Values estimated by a neural network for real and hypothetical materials (not first-principles results)

We ran ML-r²SCAN with HSE06's shift on melt-quenched amorphous HfO₂–TeO₂–Ga₂O₃ (83.1 mol% HfO₂, 14.4 mol% TeO₂, 2.6 mol% Ga₂O₃) (remark: a learned potential made the glass; this method failed a lab check) and found that its predicted band gap energy by the Tauc method is 4.4 eV.
When an amorphous SiO₂/HfO₂ gate stack with 75% Ho–25% Li oxide dipole layer is calculated with ML-DFT-r2SCAN (remark: a learned potential made the glass; this method failed a lab check; the HfO2 is largely crystalline), the Vt shift is -0.54 V.
When the AlGaSb (Al fraction 0.1875)/In₀.₈₇₅Al₀.₁₂₅As₀.₅Sb₀.₅ heterojunction, coherently strained to (001)-oriented In₀.₁₈₇₅Al₀.₈₁₂₅Sb is calculated with ML-HSE06 with spin–orbit coupling (remark: this method failed a lab check), the VBO (Al₀.₁₈₇₅Ga₀.₈₁₂₅Sb − In₀.₈₇₅Al₀.₁₂₅As₀.₅Sb₀.₅) is 0.2 eV.
We ran ML-r²SCAN+rVV10 on the tetragonal Na₂CaGeSe₄(100) surface in #121 and found that its ionisation energy is 6.2 eV.
When a film of hexagonal copper aluminum oxide (101̄0) on Ga₂AsP(100) [zincblende (110)] is calculated with ML-r²SCAN+rVV10 with HSE06 band edges, the VBO (CuAlO₂ − Ga₂AsP) is -1.2 eV.
We ran ML-r²SCAN with HSE06 band edges on a zinc-on-tin antisite (ZnSn) in monoclinic ZnSnO₃ in #15 (defect formation energy minimized over growth conditions) (remark: further charges may be stable) and found that its ΔHf (EF = E_VBM + Eg/2) is 2.9 eV.
We ran ML-r²SCAN+rVV10 with HSE06 band edges on lithium sulfide (111) covered by aluminum diboride (101̄1) (remark: this method failed a lab check) and found that its barrier height ΦBn is 2.2 eV.
When the crystalline MoTiC₂/amorphous alumina interface is calculated with ML-DFT-r2SCAN (remark: a learned potential made the glass; this method failed a lab check), the eWF is 4.2 eV.
We ran ML-HSE06 with spin–orbit coupling on In0.25Ga0.75As0.125P0.875/GaP0.875Sb0.125 on InAs0.0625P0.9375(110) (remark: this method failed a lab check) and found that its VBO (In₀.₂₅Ga₀.₇₅As₀.₁₂₅P₀.₈₇₅ − GaP₀.₈₇₅Sb₀.₁₂₅) is -0.2 eV.
When tetragonal Cu₂SiF₆ in #87 is calculated with ML-r²SCAN+U+rVV10, the heat of formation is -2.4 eV/atom.
We ran ML-DFT-r2SCAN on orthorhombic Sr₂ZnS₃ in #62 and found that its total (electronic + ionic) dielectric constant is 12.
When the orthorhombic Ti₄Mo₃Ir(112) surface in #47 is calculated with ML-DFT-r2SCAN, the γ_surf is 2.4 J m⁻².
We ran ML-r²SCAN+rVV10 on rhombohedral NaGeCl₃ in #161 and found that its predicted band gap Eg is 3.8 eV.
When monoclinic LiAlW₂O₈ in #13 is calculated with ML-DFT-HSE06, the predicted band gap Eg is 4.8 eV.
When trigonal K₂Sr₂Si₂O₇ in #162 is calculated with ML-r²SCAN+U, the effective mass of a hole (m*h) is 4 m_e.
When Rb2UIBr5 in I4mm is calculated with ML-r²SCAN+U, the predicted band gap Eg is 1.7 eV.